These calculated values have been blurred a little, so none is exact

monoclinic HfO2 in No. 14, Sc-Y pair (ScHf–YHf) / approximate HSE06 / binding energy (positive if they attract) (Sc_Hf(0) + Y_Hf(0) → Sc_Hf–Y_Hf(0)) 1.06 eV